Compound; Symmetry; System; Method; Ionization potential [eV]
rhombohedral magnesium cobalt chromium sulfide (Mg2Co3CrS8); No. 166; (01-15)-oriented surface; ML-r2SCAN+rVV10; 5.35
monoclinic NaVCuNiN2O2; No. 12; (10-1)-oriented surface; ML-r2SCAN+U+rVV10; 4.73
hexagonal tungsten molybdenum sulfide (WMoS4); No. 174; (10-10)-oriented surface; ML-r2SCAN+rVV10; 5.35
tetragonal strontium calcium zirconium oxide (Sr3Ca2ZrO9); No. 127; (201)-oriented surface; ML-r2SCAN+rVV10; 3.93
orthorhombic radium fluoride (RaF2); No. 62; (102)-oriented surface; ML-r²SCAN; 6.93
trigonal lanthanum oxide (La2O3); No. 164; (11-21)-oriented surface; ML-r2SCAN+rVV10; 5.05
tetragonal ThNCl; No. 129; (100)-oriented surface; ML-r²SCAN; 4.75
tetragonal sodium hafnium selenide (Na4HfSe4); No. 121; (110)-oriented surface; ML-r²SCAN; 5.06